Predictions of a model fitted to DFT for real and hypothetical materials (not first-principles results).

Calculations on hexagonal Ba$_{7}$Br$_{2}$F$_{12}$ (P-6) with ML-r2SCAN meta-GGA yield a maximum thickness-mode electromechanical coupling coefficient k_t² of 0.6 %.
Calculations on BaLu2Ta2O9 (Cmc21) with ML-r2SCAN+rVV10 and r2SCAN yield a maximum thickness-mode electromechanical coupling coefficient k_t² of 2.8 %.
Calculations on PbGeMoO6 (C2) with ML-r2SCAN and HSE06 yield a maximum thickness-mode electromechanical coupling coefficient k_t² of 5.8 %.
With ML-r2SCAN meta-GGA, we obtain for tetragonal MgAl$_{2}$SiP$_{4}$ (I-4) a maximum thickness-mode electromechanical coupling coefficient k_t² of 0.1 %.
With ML-r2SCAN and HSE06, we obtain for tetragonal SnGeCrO$_{6}$ (P4$_{2}$nm) a maximum thickness-mode electromechanical coupling coefficient k_t² of 0.3 %.
With ML-r2SCAN meta-GGA, we obtain for tetragonal BaCaZn$_{2}$F$_{8}$ (I-4) a maximum thickness-mode electromechanical coupling coefficient k_t² of 0.3 %.
Calculations on orthorhombic NiH$_{3}$LiO$_{3}$ (Pna2$_{1}$) with ML-r2SCAN+rVV10 and r2SCAN yield a maximum thickness-mode electromechanical coupling coefficient k_t² of 4.2 %.
Calculations on hexagonal Sr$_{5}$Nb$_{6}$Cu$_{8}$Ge$_{4}$O$_{32}$ (P-62m) with ML-r2SCAN meta-GGA yield a maximum thickness-mode electromechanical coupling coefficient k_t² of 0.8 %.
With ML-r2SCAN meta-GGA, we obtain for Zn2TeSe (Cm) a maximum thickness-mode electromechanical coupling coefficient k_t² of 0.0 %.
With ML-r2SCAN+rVV10 and r2SCAN, we obtain for trigonal SiMoSeS$_{3}$ (P3m1) a maximum thickness-mode electromechanical coupling coefficient k_t² of 0.1 %.
With ML-r2SCAN meta-GGA, we obtain for monoclinic ZnGaBi$_{2}$BS$_{7}$ (Pm) a maximum thickness-mode electromechanical coupling coefficient k_t² of 4.2 %.
Calculations on Cs3Rb3Ta5Sb5O28 (Pc) with ML-r2SCAN meta-GGA yield a maximum thickness-mode electromechanical coupling coefficient k_t² of 0.4 %.
With ML-r2SCAN+rVV10 and r2SCAN, we obtain for trigonal GaSnAsS (P3m1) a maximum thickness-mode electromechanical coupling coefficient k_t² of 2.2 %.
Calculations on hexagonal WZrSeS$_{3}$ (P-6m2) with ML-r2SCAN+rVV10 and r2SCAN yield a maximum thickness-mode electromechanical coupling coefficient k_t² of 0.1 %.
Calculations on ZnAl2S2Se2 (P1) with ML-r2SCAN+rVV10 and r2SCAN yield a maximum thickness-mode electromechanical coupling coefficient k_t² of 0.3 %.
Calculations on cubic MnBaCoH$_{6}$ (F-43m) with ML-r2SCAN meta-GGA yield a maximum thickness-mode electromechanical coupling coefficient k_t² of 1.3 %.